Estimates, from a fitted model

Columns: ML-estimated band gap [electron-volts]; ML-estimated melting point [K]; ML-estimated volume per atom V₀ [Å³]; ML-estimated Debye temperature [K]
CdSnSrS4 = 2.63 1261 26 232
Sr2Y5H19 = 2.69 1250 10.9 509
AlSb0.45As0.55 = 1.68 1508 25 338
In0.01Sn0.99Te = 0.23 1045 32 201
PrGdAs2O8 = 5.21 1741 13.4 405
Al0.05Ga0.95N = 3.43 2200 11.5 634
BaSrNiWO6 = 3.13 2128 12.7 408
RbS0.2Co0.8H = 1.68 780 21 185
NiAs1.25V0.75O6 = 2.23 1215 11.4 476
Mn3Co2Bi4MoO16 = 1.81 1278 13.0 311
Ag2BS3 = 2.47 925 18.9 201
As2Se2.25Te0.75 = 1.08 660 26 191
KInSn0.96Ge0.04S4 = 2.55 994 28 186
Sr0.4Ba1.6CdTeO6 = 3.54 1811 14.5 381
KLiMgS2 = 4.30 1296 22 355
MnI1.7Cl0.3 = 4.09 851 33 142